Machine-learning estimates, not calculations

crystal; method; remark; work of separation (WoS) [J m-2]
Zr2InN(0001) (P6_3/mmc) on a PrCd(111) (Pm-3m) substrate; ML-predicted r²SCAN+rVV10; -; 2.43
RbLaSe2(11-20) (R-3m) on a strontium orthovanadate (01-12) (R-3m) substrate; ML-predicted r²SCAN+rVV10; -; 0.8
lanthanum tristannide (100) (Pm-3m) on a rhenium(0001) (P6_3/mmc) substrate; ML-predicted r²SCAN+rVV10; -; 2.93
Ir2Si(001) (Pnma) on a lanthanum oxytelluride (102) (I4/mmm) substrate; ML-predicted r²SCAN+rVV10; this method failed a lab check: work of separation; 1.37
cobalt disilicide (111) (Fm-3m) on an indium(101) (I4/mmm) substrate; ML-predicted r²SCAN+rVV10; -; 1.69
aluminum fluoride (11-20) (R-3c) on a tin selenide (010) (Cmcm) substrate; ML-predicted r²SCAN+rVV10; -; 0.23
aluminum(111) (Fm-3m) on a tin(100) (I4_1/amd) substrate; ML-predicted r²SCAN+rVV10; -; 1.23
tungsten(111) (Im-3m) on a barium iodide (001) (Pnma) substrate; ML-predicted r²SCAN+rVV10; this method failed a lab check: work of separation; 0.83
vanadium nitride (100) (Fm-3m) on a KHgF3(110) (Pm-3m) substrate; ML-predicted r²SCAN+rVV10; this method failed a lab check: work of separation; 1.99
Pm-3n Cr3Si(110) on P4/nmm TaMoN(001); ML-predicted r²SCAN+rVV10; -; 3.28
LaRh2(100) (Fd-3m) on a hafnium monosilicide (110) (Pnma) substrate; ML-predicted r²SCAN+rVV10; -; 3.67
molybdenum dioxide (010) (P2_1/c) on a cobalt distannide (100) (I4/mcm) substrate; ML-predicted r²SCAN+rVV10; -; 0.78
P63mc AlN(10-10) on Fm-3m Rb2O(100); ML-predicted r²SCAN+rVV10; -; 0.42
Cmcm YGe(001) on Pm-3m FeCo(110); ML-predicted r²SCAN+rVV10; -; 2.65
ThRh3(110) (Pm-3m) on a V3S(110) (I-42m) substrate; ML-predicted r²SCAN+rVV10; -; 4.07
yttrium monosilicide (111) (Cmcm) on a hafnium silicate (101) (I4_1/amd) substrate; ML-predicted r²SCAN+rVV10; this method failed a lab check: work of separation; 2.05